{"compound": "Zr2AsSb", "space_group": "P63/mmc", "method": "ML-r2SCAN+rVV10", "intensity reflection coefficient at 450 nm [%]": 45}
{"compound": "zinc-blende ZnTe(100)/CsCl-type NdZn(111)", "method": "ML-r2SCAN+rVV10", "shortest film–substrate distance [angstrom]": 2.5}